{"compound": "orthorhombic LaGe2 (021) surface", "space_group": "Cmcm", "method": "ML-DFT (r2SCAN)", "work function [eV]": 4.0}
{"compound": "Al0.75In0.25P/Ga0.3125In0.6875As heterojunction on GaAs(001)", "method": "ML-HSE06 with spin–orbit coupling", "remark": "this method failed a lab check", "electron barrier from the first layer into the second [eV]": -0.5}